LiMg₄V₃O₁₂ (#111) by ML-DFT (r2SCAN) → effective mass of holes 7.8 m_e
Ba₈B₅As₅H₁₀ (#15) by ML-r2SCAN+rVV10, without spin-orbit coupling, averaged at 300 K, over all directions → mean hole effective mass mh* 2.50 m_e
Sr₅Cr₃O₁₂F (#4) by ML-r2SCAN+U+rVV10 → effective mass of holes 26.5 m_e
Ba₂₆YO₂₆N (#225) by ML-DFT (r2SCAN) → effective mass of holes 1.80 m_e